Surrogate-model predictions

Calculations on As on Si's site next to interstitial Mn in diamond cubic Si in Fd-3m with ML-predicted HSE06 hybrid DFT (remark: shallow levels aren't counted) yield a (+/0) thermodynamic transition level above the valence band edge of 0.86 eV.
With surrogate r2SCAN meta-GGA, we obtain for Si migration by the vacancy mechanism in CaF2 in Fm-3m (fluorite-type, on Ca's site, paired with a vacancy of Ca, charge 0) a migration barrier of 2.02 eV.
Calculations on the Y_{La}-N_{i} associate in rhombohedral LaAlO3 in R-3c with ML-estimated HSE06 hybrid DFT yield a pair binding energy (neutral pair from neutral constituents, positive = bound) of 0.21 eV.
With ML-r2SCAN meta-GGA, we obtain for Mo diffusing interstitially in cubic CdTe in F-43m (zinc-blende, net charge 0) a migration barrier of 0.81 eV.
Calculations on Lu diffusing interstitially in rhombohedral LiTaO3 in R3c (rhombohedral, singly positive) with ML-HSE06 hybrid DFT yield a migration barrier of 1.94 eV.
Calculations on the Na_{Ga}-Sb_{In} associate in CuAu-I ordered In0.5Ga0.5As in P-4m2 (an ordered alloy) with ML-HSE06 hybrid DFT yield a pair binding energy ((Na_{Ga}-Sb_{In})^{0} formed from Na_{Ga}^{2-} + Sb_{In}^{2+}, positive = bound) of 1.07 eV.
With ML-estimated HSE06 hybrid DFT, we obtain for the Al_{Ge}-Cu_{i} associate in α-Ge a pair binding energy ((Al_{Ge}-Cu_{i})^{0} formed from Al_{Ge}^{-} + Cu_{i}^{+}, positive = bound) of 0.42 eV.
Calculations on the F_{N}-Sn_{Ga} associate in hexagonal GaN with estimated HSE06 hybrid DFT yield a pair binding energy (Fermi energy at the valence band edge, positive = bound) of -1.38 eV.
With ML-predicted HSE06 hybrid DFT, we obtain for S on O's site next to interstitial Ni in cubic Y2O3 in Ia-3 (remark: shallow levels aren't counted) a (4+/2+) thermodynamic transition level above the valence band edge of 1.03 eV.
With estimated HSE06 hybrid DFT, we obtain for the Ti_{Si}-Fe_{i} associate in beta-Si3N4 (remark: shallow levels aren't counted) a (+/0) thermodynamic transition level above the valence band edge of 2.57 eV.
Calculations on the Ta_{Hf}-Ti_{Hf} associate in monoclinic ordered Hf0.5Zr0.5O2 in Pc (an ordered alloy) with ML-HSE06 hybrid DFT (remark: shallow levels aren't counted) yield a (+/0) thermodynamic transition level above the valence band edge of 3.56 eV.
Calculations on the C_{S}-Ti_{W} associate in 2H-WS2 with ML-HSE06 hybrid DFT yield a pair binding energy (neutral pair from neutral constituents, positive = bound) of 0.3 eV.